Output of a DFT surrogate for known or invented materials.

ML-r2SCAN gives a (01-15)-oriented Os4Tc4CN surface (space group R-3m, no. 166) an E_vac − EF of 4.9 eV.